Estimated by a model fitted to DFT

| crystal | symmetry | case | theory | remark | result |
|---|---|---|---|---|---|
| monoclinic HfO2 | P21/c | complex of substitutional Li on the Hf sublattice and W replacing a Hf atom | ML-estimated HSE06 | shallow levels aren't counted | transition level above valence band (-1/-2) 3.61 eV |
| β-Ga2O3 | - | La_Ga with a neighbouring V_Ga [-3] | surrogate HSE06 | - | kinetic barrier to long-range diffusion 2.4 eV |
| wurtzite ZnO | - | Zr occupying one Zn site next to one Cu atom in an interstitial position | estimated HSE06 | shallow levels aren't counted | position of the +3/+1 level above the VBM 2.33 eV |
| 2H-AlN | - | substitutional Be on the Al site next to the Cl-on-N substitution | estimated HSE06 | shallow levels aren't counted | +1/-1 level relative to the VBM 5.32 eV |
| alpha-quartz GeO2 | P3121 | Ga on the Ge sublattice directly beside an extra Cr atom between lattice sites | ML-predicted HSE06 | - | stabilization energy of the pair in Ga_Ge(-1) + Cr_i(0) → Ga_Ge–Cr_i(-1) 0.52 eV |
| alpha-Ge | - | Mo on the Ge site paired with an O interstitial | estimated HSE06 | shallow levels aren't counted | transition level above valence band (+1/0) 0.43 eV |
| zinc-blende GaAs | F-43m | P on Ga's site next to a vacancy of As | surrogate HSE06 | - | binding energy (positive if they attract) (P_Ga(+1) + v_As(-1) → P_Ga–v_As(0)) 1.34 eV |
| corundum (Al2O3) | - | C on O's site next to Fe on Al's site | surrogate HSE06 | - | binding energy of the -2 complex 0.2 eV |
| α-GaN | - | one Zr atom in place of a host Ga atom immediately neighbouring a single H interstitial | ML-HSE06 | - | Fermi-level-dependent binding energy at the valence band's top -0.24 eV |
| rutile SnO2 | - | complex of substitutional bromine on the oxygen sublattice and niobium in place of one tin atom | ML-estimated HSE06 | - | fixed-charge binding energy (q = +4) -0.7 eV |
| Hf0.5Zr0.5O2 in hafnia's polar orthorhombic form, with Hf and Zr in alternate (001) planes | - | nearest-neighbour pair of substitutional Y on the Zr site and a single N atom replacing O | ML-HSE06 | shallow levels aren't counted | +4/+3 charge-state transition energy above the VBM 1.25 eV |
| 4H-SiC | - | extra Cr atom between lattice sites as a nearest neighbour of S substituting for C | ML-HSE06 | shallow levels aren't counted | E_C − ε(+3/+2) 2.13 eV |
| Si2N2O | - | interstitial Zr atoms in the 0 charge state, orthorhombic | estimated r2SCAN | - | migration barrier 1.03 eV |
| rock-salt MgO | - | indium atom occupying a magnesium site paired with an oxygen vacancy | ML-predicted HSE06 | shallow levels aren't counted | energy of the +2/+1 transition above the valence band top 2.37 eV |
| bixbyite In2O3 | - | complex of a C_In substitution and a C atom occupying an O site | ML-predicted HSE06 | - | binding energy (positive if they attract) (C_In(+1) + C_O(+2) + 2 e⁻ → C_In–C_O(+1)) 3.28 eV |
| diamond cubic Si | - | Pd_Si-Zn_Si complex | ML-HSE06 | - | binding energy in the neutral charge state 1.97 eV |